# A fitted model's guesses for real and hypothetical materials (not calculations)

compound, space group, case, functional, remark, result
MnCr2SbO8, Cmmm, -, ML-DFT (r2SCAN), without LO-TO splitting, highest zone-center phonon frequency 764 cm⁻¹
NiTeAs, I212121, -, ML-hybrid DFT (HSE06), -, predicted band gap 0.00 eV
BeCdN4Si2, Pmn21, -, ML-r2SCAN+rVV10, -, hole mass 1.30 m_e
Al2N4SiZn, Cm, Li_Zn defect, ML-hybrid DFT (HSE06), further charges may be stable, transition level above valence band (0/-1) 0.75 eV
InN5Si3, Cc, -, ML-HSE06 with spin-orbit coupling, -, predicted band gap 3.78 eV
CeHf3La4Nb4O24, Imm2, -, ML-hybrid DFT (HSE06), -, formation energy -3.38 eV per atom
Fe2Nb (001) surface, I41/amd, -, ML-DFT (r2SCAN), -, work function 4.18 eV
CoIrNiV, Pmmm, -, ML-DFT (r2SCAN), -, bulk modulus 243 GPa